Calculated results with some random noise added

[approximate HSE06] o-hafnia (space group Pca21, #29), defect pair of an Al-on-Hf substitution and a Sc-on-Hf substitution (remark: the host may rearrange around Al_Hf–Sc_Hf(0); the host may rearrange around Al_Hf(+1); the host may rearrange around Sc_Hf(+1)): binding energy of the complex (Fermi level at the host's own trapped hole's level, energy cost of separating the pair) = 1.03 eV
[approximate HSE06] IGZO (space group P2/m, #10), defect pair of a W-on-In substitution and a Zn-site vacancy, compositionally ordered alloy (remark: the host may rearrange around v_Zn(0)): binding energy of the complex (neutral defects, energy cost of separating the pair) = 4.7 eV
[approximate r2SCAN] silicon, H_{i} migration, q = -1: E_mig for 3D diffusion = 0.32 eV
[approximate HSE06] α-quartz SiO2 (space group P3221), Al on Si's site next to Mg on Si's site (remark: Al_Si–Mg_Si(-3) may not be converged): binding energy of the complex (n-type limit, E_F = E_c, energy cost of separating the pair) = -1.93 eV
[approximate HSE06] monoclinic ZrO2 (space group P21/c), Ge on Zr's site next to Ti on Zr's site: binding energy of the complex (Ge_{Zr}^{-2} + Ti_{Zr}^{-1} → (Ge_{Zr}–Ti_{Zr})^{-3}, energy cost of separating the pair) = -0.27 eV
[approximate HSE06] 4H-SiC (space group P63mc), Al on Si's site next to interstitial C: binding energy of the complex (n-type limit, E_F = E_c, energy cost of separating the pair) = -0.68 eV
[approximate HSE06] HfZrO4 (space group Pc), La on Zr's site next to Sr on Hf's site, an ordered alloy (remark: the host may rearrange around La_Zr–Sr_Hf(+2); the host may rearrange around La_Zr–Sr_Hf(+1)): (+2/+1) charge transition level above the VBM = 0.99 eV